# Approximate values from a learned model for possibly hypothetical materials (not simulated directly)

[ML-r2SCAN+rVV10 with HSE06 band edges] 1L-PdS2/NiSi2(110) (remark: this method failed a lab check): n-type SBH = 0.68 eV
[ML-r2SCAN+rVV10 with HSE06 band edges] 1L-BiOCl/TiN(110) (remark: this method failed a lab check): n-type SBH = -0.41 eV
[ML-r2SCAN+rVV10 with HSE06 band edges] 1L-ZrNCl/Nb2CS2 (remark: this method failed a lab check): n-type SBH = 1.11 eV
[ML-r2SCAN+rVV10 with HSE06 band edges] 1L-PdS2/Tl(0001) (remark: this method failed a lab check): n-type SBH = 0.43 eV